Estimated by a model fitted to DFT

LiNbO3(11-20) (R3c) covered by HfSiO4(110) (I4_1/amd) by estimated r2SCAN+rVV10 → work of separation W_sep 1.7 J/m2
Fm-3m HfO2(110) on Fm-3m NaI(110) by estimated r2SCAN+rVV10 → work of separation W_sep 0.77 J/m2
Ag2O3(010) (Fdd2) covered by GdTaO4(001) (P2/c) by estimated r2SCAN+rVV10 → work of separation W_sep 1.69 J/m2
BaGeO3(001) (P2_12_12_1) covered by NbN(10-10) (P-6m2) by estimated r2SCAN+rVV10 (remark: this method failed a lab check: work of separation) → work of separation W_sep 0.94 J/m2
CrSb(0001) (P6_3/mmc) covered by ScTe(10-13) (P6_3/mmc) by estimated r2SCAN+rVV10 → work of separation W_sep 1.51 J/m2
Fm-3m Cu(111) on Immm Li2PdO2(001) by estimated r2SCAN+rVV10 (remark: this method failed a lab check: work of separation) → work of separation W_sep 0.83 J/m2
film of Rh(001) on V2C(111) by estimated r2SCAN+rVV10 (remark: this method has passed no lab check, and failed one on pairs that react) → work of separation W_sep 5.06 J/m2
Pmc21 AlGaN2(100) [wurtzite (11-20)] on Fm-3m CaSe(100) by estimated r2SCAN+rVV10 → work of separation W_sep 0.62 J/m2
Tc(0001) (P6_3/mmc) covered by SrRuO3(010) (Pnma) by estimated r2SCAN+rVV10 → work of separation W_sep 4.01 J/m2
CaO(100) (Fm-3m) covered by ScPtSb(100) (F-43m) by estimated r2SCAN+rVV10 → work of separation W_sep 0.68 J/m2
NbGe2(0001) (P6_222) covered by VNi3(112) (I4/mmm) by estimated r2SCAN+rVV10 → work of separation W_sep 4.42 J/m2
TiO2(100) (P4_2/mnm) covered by LaPd3(100) (Pm-3m) by estimated r2SCAN+rVV10 (remark: this method failed a lab check: work of separation) → work of separation W_sep 1.49 J/m2
CuZn(110) on Mo-ended Mo2B(001) (CuAl2 structure) by estimated r2SCAN+rVV10 (remark: this method has passed no lab check, and failed one on pairs that react) → work of separation W_sep 3.71 J/m2
AlGaN2(110) (Pmc2_1) [wurtzite (10-10)] covered by Pd7Se4(110) (P2_12_12) by estimated r2SCAN+rVV10 (remark: this method failed a lab check: work of separation) → work of separation W_sep 1.73 J/m2
Ag(110) (Fm-3m) covered by TiTc(100) (Pm-3m) by estimated r2SCAN+rVV10 → work of separation W_sep 2.87 J/m2
MgCN2(01-12) (R-3m) covered by AlGaN2(010) (Pmc2_1) [wurtzite (10-10)] by estimated r2SCAN+rVV10 → work of separation W_sep 1.46 J/m2
TiO(20-1) (C2/m) covered by Mo2N(001) (I4_1/amd) by estimated r2SCAN+rVV10 → work of separation W_sep 3.74 J/m2
MoS2(0001) (P6_3/mmc) covered by KSmS2(0001) (R-3m) by estimated r2SCAN+rVV10 → work of separation W_sep 0.26 J/m2
ZrRu(110) (Pm-3m) covered by Ti3AlN(110) (Pm-3m) by estimated r2SCAN+rVV10 → work of separation W_sep 4.19 J/m2
KDyS2(0001) (R-3m) covered by CdAs2(100) (I4_122) by estimated r2SCAN+rVV10 → work of separation W_sep 0.59 J/m2
Fm-3m SrO(100) on I-42d AgAlTe2(103) by estimated r2SCAN+rVV10 → work of separation W_sep 0.5 J/m2
Fm-3m TaN(100) on I4/mmm CaO2(001) by estimated r2SCAN+rVV10 (remark: this method failed a lab check: work of separation) → work of separation W_sep 2.6 J/m2
Zr3Si(100) (P4_2/n) covered by TiIr3(100) (Pm-3m) by estimated r2SCAN+rVV10 → work of separation W_sep 5.44 J/m2
Ba2BiSbO6(11-20) (R-3) covered by NiCl2(0001) (R-3m) by estimated r2SCAN+rVV10 → work of separation W_sep 0.32 J/m2